monoclinic Ni<sub>0.85</sub>Nb<sub>0.2</sub>V<sub>1.8</sub>Se<sub>4</sub> (C2/m) is characterized by an ML-estimated Debye temperature of 300 K.